Estimates from a network trained on simulations for real and hypothetical materials (not first-principles results).

Within ML-DFT-r2SCAN, MoFe2Sc2 in Cmmm is found to have a log moment slope with log volume of 1.37.

Within ML-DFT-r2SCAN, hexagonal C6 Cr2 Ta1 in #191 is found to have a log moment slope with log volume of 1.64.

Within ML-DFT-r2SCAN, AgCrTeCl2 in P4/mmm is found to have a log moment slope with log volume of 0.29.

Within ML-r2SCAN+U, Sc3Fe3S2F10 in Cmc21 is found to have a log moment slope with log volume of 0.07.

monoclinic Fe1 Ir2 Si4 in #12 was studied in ML-DFT-r2SCAN, where its log moment slope with log volume equals 3.40.

Within ML-DFT-r2SCAN, CePdGe3 in I4mm is found to have a log moment slope with log volume of 0.54.

Within ML-DFT-r2SCAN, tetragonal Al1 Co2 Ti3 in #123 is found to have a log moment slope with log volume of 1.62.

NiIn2IrO6 in R-3m was studied in ML-DFT-r2SCAN, where its log moment slope with log volume equals 0.24.

rhombohedral perovskite PrNiO₃ was studied in ML-r2SCAN+U (remark: 4f moments left out), where its log moment slope with log volume equals 1.45.

Within ML-r2SCAN+U, CuNi(O2)2 in P-1 is found to have a log moment slope with log volume of 0.92.

Within ML-DFT-r2SCAN, monoclinic B16 Os1 V15 in #6 is found to have a log moment slope with log volume of 9.21.

Ir4Zn5Al in F-43m was studied in ML-DFT-r2SCAN, where its log moment slope with log volume equals 3.68.

rhombohedral Be2 Cr2 Cu1 N7 Zr4 in #148 was studied in ML-DFT-r2SCAN, where its log moment slope with log volume equals 1.05.

hexagonal Co2 Te3 Y3 in #189 was studied in ML-DFT-r2SCAN, where its log moment slope with log volume equals 0.79.

Within ML-DFT-r2SCAN, orthorhombic Al1 Co1 Pd1 Sc1 in #47 is found to have a log moment slope with log volume of 1.14.

tetragonal Cu1 F2 O2 Sr2 in #139 was studied in ML-DFT-r2SCAN, where its log moment slope with log volume equals 0.15.

Within ML-DFT-r2SCAN, monoclinic Ca2 Mn1 N2 in #12 is found to have a log moment slope with log volume of 0.65.

Ru2CrPt2CuAl2 in P-4m2 was studied in ML-DFT-r2SCAN, where its log moment slope with log volume equals 1.20.

tetragonal Cu2 In5 Ti4 in #139 was studied in ML-DFT-r2SCAN, where its log moment slope with log volume equals 2.70.

Within ML-DFT-r2SCAN, monoclinic Cr1 Te4 V2 in #12 is found to have a log moment slope with log volume of 0.42.

NaRe3Sb4 in Fmmm was studied in ML-DFT-r2SCAN, where its log moment slope with log volume equals 2.15.

Within ML-DFT-r2SCAN, tetragonal Ag1 Fe1 O1 S1 in #129 is found to have a log moment slope with log volume of 0.19.

Within ML-DFT-r2SCAN, hexagonal Ga2 Mn3 Si1 Zr3 in #189 is found to have a log moment slope with log volume of 0.95.

Within ML-r2SCAN+U, cubic Ba3 Fe2 Hf3 O12 in #230 is found to have a log moment slope with log volume of 0.00.

Tb2Ni5Pt3W in Fd-3m was studied in ML-DFT-r2SCAN (remark: 4f moments left out), where its log moment slope with log volume equals 5.13.

Within ML-DFT-r2SCAN, rhombohedral Ge1 V3 Zr2 in #166 is found to have a log moment slope with log volume of 3.60.

Within ML-r2SCAN+U, monoclinic Ca1 O5 Sn1 V1 in #15 is found to have a log moment slope with log volume of 0.13.

Within ML-r2SCAN+U, V2MoPbWO10 in P21 is found to have a log moment slope with log volume of 0.25.

cubic Ba2 H6 In1 Ir1 in #225 was studied in ML-DFT-r2SCAN, where its log moment slope with log volume equals 0.31.

Within ML-DFT-r2SCAN, tetragonal Fe3 Mn1 Nb4 in #123 is found to have a log moment slope with log volume of 2.74.

monoclinic As3 Ca1 H2 Mo2 Na1 O12 in #15 was studied in ML-r2SCAN+U, where its log moment slope with log volume equals 0.06.